Within ML-r2SCAN meta-GGA, the (001) surface of Cd3GaHg4Ge4 in Pmm2 is found to have a work function Φ of 4.18 eV.
Within ML-r2SCAN+rVV10, a (100)-oriented Sn₁₂P₃Se₁₃ surface in P-1 is found to have a work function Φ of 4.89 eV.
Within ML-r2SCAN meta-GGA, a (11-20)-oriented FeAl₂Si₄ surface in R-3m is found to have a work function Φ of 4.51 eV.
a (11-22)-oriented WFeB₄ surface in P-6m2 was studied in ML-r2SCAN meta-GGA, where its work function Φ equals 4.71 eV.
The (10-11) surface of Sr3Ag2 in R-3 was studied in ML-r2SCAN meta-GGA, where its work function Φ equals 2.67 eV.
Within ML-r2SCAN meta-GGA, a (10-17)-oriented mu-phase Ta₇Ni₆ surface is found to have a work function Φ of 4.20 eV.
Within ML-r2SCAN+rVV10, the (110) surface of BaCu2Sb2 in P4/nmm is found to have a work function Φ of 3.83 eV.
Within ML-r2SCAN meta-GGA, a (001)-oriented MoPd₃ surface in P2₁/m is found to have a work function Φ of 4.92 eV.